| Crystal | Symmetry | Method | Stiffness coefficient c44 [GPa] |
|---|---|---|---|
| Mn3TeO8 | P1, no. 1 | ML-r²SCAN+U and HSE06 | 89.1 |
| CoMoP4 | P2/m, no. 10 | ML-r2SCAN | 130.9 |
| NbCu6Mo2 | C2/m, no. 12 | ML-r2SCAN | 86.0 |
| Tl6IrRu2O9 | P-1, no. 2 | ML-r2SCAN | 16.6 |
| Y3TiAg4 | P4/mmm, no. 123 | ML-r2SCAN | 35.9 |
| Nb5Ni4As4 | I4/m, no. 87 | ML-r2SCAN | 106.6 |
| Ti2InN3 | Pnma, no. 62 | ML-r2SCAN | 83.1 |
| La3Ta3Mo4Ir12 | F-43m, no. 216 | ML-r2SCAN | 89.7 |
| NaPuP2S7 | P21/c, no. 14 | ML-r2SCAN | 15.3 |
| Ag3SeCl | R3 | ML-r2SCAN | 7.8 |
| Ba9Ti2Zn4CrTe5N8 | C2/m, no. 12 | ML-r²SCAN+rVV10 | 28.9 |
| Ru2Se5 | P2/m | ML-r²SCAN+U | 69.6 |